# Properties predicted by machine learning for known or invented materials

| Formula | Space group | Case | Method | Remark | Result |
|---|---|---|---|---|---|
| AgIn<sub>2</sub>AsTe<sub>2</sub> | I-4m2 | indium on the silver site, at the chemical potential limit most favorable to the defect | ML-r2SCAN+rVV10 with HSE06 band edges | further charges may be stable | defect formation energy E^f for a mid-gap Fermi level 0.21 eV |
| suredaite (PbSnS<sub>3</sub>) | - | antimony dopant on a tin site, at the chemical potential limit most favorable to the defect | ML-r2SCAN+rVV10 with HSE06 band edges | further charges may be stable | defect formation energy E^f for a mid-gap Fermi level 0.36 eV |
| melt-quenched amorphous As<sub>33</sub>Sb<sub>10</sub>Ge<sub>13</sub>Te<sub>44</sub> | - | - | ML-r2SCAN with HSE06's shift | a learned potential made the glass; this method failed a lab check | predicted Tauc gap 0.65 eV |
| (ClF<sub>2</sub>)(NF<sub>6</sub>) | C2/c | - | ML-r2SCAN+rVV10 | - | hole effective mass 20.6 m₀ |
| CaZrO<sub>3</sub> (001) (orthorhombic perovskite structure) with a Rh (001) overlayer | - | - | ML-r2SCAN+rVV10 | this method failed a lab check | ideal work of separation 1.74 J/m² |
| Sr(GaF4)Br | Pmn21 | - | ML-r2SCAN | - | predicted bandgap 4.13 eV |
| Tl5Sr3Nb4Mo4O24 | C2 | - | ML-r2SCAN | - | predicted bandgap 0.00 eV |
| Ba3Au2In | P-3 | - | ML-r2SCAN | - | plasma energy 2.12 eV |